Surrogate-model predictions

Fm-3m CaF2(111) deposited on Pmn2_1 Cu3PSe4(010) by ML-r2SCAN+rVV10 → separation work 0.32 J/m²
Pmmn CuTe(001) deposited on P-31m Li2ZrF6(20-21) by ML-r2SCAN+rVV10 (remark: this method failed a lab check: work of separation) → separation work 0.14 J/m²
P6/mmm YCu5(10-10) deposited on P6_3/m AcCl3(10-10) by ML-r2SCAN+rVV10 (remark: this method failed a lab check: work of separation) → separation work 0.61 J/m²
Pmn2_1 Cu3AsS4(110) deposited on Pmn2_1 Cu3PSe4(110) by ML-r2SCAN+rVV10 → separation work 0.63 J/m²
R-3m RbTmS2(10-11) deposited on P-3m1 Sm2O2S(01-11) by ML-r2SCAN+rVV10 → separation work 0.75 J/m²
Fm-3m KCl(110) deposited on Pnma YCrO3(001) by ML-r2SCAN+rVV10 → separation work 0.65 J/m²
I4/mmm NbGa3(001) deposited on F-43m ScAuSn(110) by ML-r2SCAN+rVV10 (remark: this method failed a lab check: work of separation) → separation work 2.48 J/m²
C2/c Cu6Sn5(001) on P21/c Pd7Se2(001) by ML-r2SCAN+rVV10 → separation work 2.51 J/m²